ML estimates for known or invented materials (not first-principles results):

tetragonal K6TlPPt5Au3 (P4/mmm)
functional: ML-DFT-r2SCAN
elastic constant (C13): 23 GPa

hexagonal FrZnAs (P-6m2)
functional: ML-r2SCAN+rVV10 and r2SCAN
elastic constant (C13): 13 GPa